Approximate values from a learned model for materials that may not exist

Task: estimate the ML-r2SCAN+rVV10 and PBEsol+U result for Ca₂GeBr₆ (P3̄1m).
Answer: static dielectric constant 11.5

Q: What does ML-DFT (r2SCAN) give for Na6Ti2O7 (P2/c)?
A: The static dielectric constant is 7.7.

Q: What does ML-DFT (r2SCAN) give for TcSc₂HfO₇ (Cc)?
A: The static dielectric constant is 25.7.

Task: estimate the ML-HSEsol result for Ta₃YLa₂O₁₂ (C2/c).
Answer: static dielectric constant 19.4

Q: What does ML-PBEsol+U give for InMoO3 (Pnma)?
A: The static dielectric constant is 31.1.

Task: estimate the ML-r2SCANh result for Ag8PdGa7O16 (C2/m).
Answer: static dielectric constant 10.5

Task: estimate the ML-r2SCAN+U and HSE06 result for MgZnSnO4 (Imma).
Answer: static dielectric constant 9.1

Q: What does ML-HSEsol give for Ta2W2O11 (P-1)?
A: The static dielectric constant is 38.6.